Machine-learning estimates, not calculations

- 2H-AlN, complex of an As_N substitution and an extra, interstitial H atom: ML-estimated HSE06 (remark: shallow levels aren't counted) +3/+2 ionization level above the VBM 0.26 eV
- m-HfO2, complex of a single Ta atom replacing Hf and the Co interstitial at nearest-neighbour separation: ML-HSE06 (remark: shallow levels aren't counted) transition level above valence band (+4/+3) 1.18 eV
- monoclinic ZrO2, Si on O's site next to Ti on Zr's site: surrogate HSE06 (remark: shallow levels aren't counted) +2/0 ionization level above the VBM 3.11 eV
- β-Ga2O3, I at a site normally held by O immediately neighbouring a single Cl interstitial: ML-predicted HSE06 (remark: shallow levels aren't counted) transition level above valence band (+2/+1) 2.4 eV